Machine-learning estimates for real and hypothetical materials (not calculations)

formula, symmetry, case, method, result
Li2CaSn4, I4/mmm, (110) facet, an ML model of the study of adsorption in HSE06 (starting from r2SCAN's structures), adsorption energy E_ads of OH calculated with the HSE06 hybrid functional -1.04 eV
Ti20Sn2Te3O25, Cm, (110) surface, "ML-BEEF-vdW, on RPBE's structures", E_ads(H) from BEEF-vdW -0.48 eV
Li2HfPtIn, R3m, (01-12) facet, ML-RPBE, O adsorption energy (RPBE) -2.34 eV
IrZn3, Pmmn, (012) surface, an ML model of the study of adsorption in HSE06+D4 (starting from r2SCAN+rVV10's structures), adsorption energy ΔE_S calculated with HSE06+D4 -1.32 eV